Machine-learning estimates for known or invented materials (not first-principles results).

ML-r2SCAN meta-GGA run on Dy6Ga2Mg [Immm] (remark: 4f levels left out) finished: estimated band gap = 0.00 eV
ML-r²SCAN+rVV10 run on Nb2CS2/monolayer GeS finished: unrelaxed work of separation = 0.35 J/m²
ML-r²SCAN with HSE06 band edges run on Ba2PbPuO6 [C222], Pu vacancy, in the growth that favours it most (remark: further charges may be stable) finished: formation energy with Fermi level in mid gap = 2.64 eV
ML-r²SCAN+rVV10 run on TlScS2 [R-3m] finished: hole mass = 0.33 m_e